Surrogate-model predictions

{"compound": "film of ThOS(001) on CaCl2(010)", "method": "ML-r2SCAN+rVV10", "work of separation [J/m²]": 0.69}
{"compound": "film of ThIr5(0001) on CoSi(111)", "method": "ML-r2SCAN+rVV10", "work of separation [J/m²]": 4.71}